formula	space group	functional	result
ZnPtCe	C2/m, no. 12	ML-r2SCAN meta-GGA	interband imaginary permittivity ε″ at 1 eV 36
PdSCl2	P-1, no. 2	ML-r²SCAN+SOC	conduction-band spin splitting Δ_c 0 meV